- MoCuBa2N4 [#1]: ML-r2SCAN with spin–orbit coupling spin splitting ΔE_VB 7.01 meV
- C9H16ClFO5 [#2]: ML-r2SCAN with spin–orbit coupling spin splitting ΔE_VB 0.00 meV
- Cs2MgZn2Se4 [C2/m]: ML-r2SCAN with spin–orbit coupling spin splitting ΔE_VB 0.00 meV
- ordered Sr0.25Ca0.75Sn0.25Ge0.75B2O6 [#148]: ML-r2SCAN with spin–orbit coupling spin splitting ΔE_VB 0.00 meV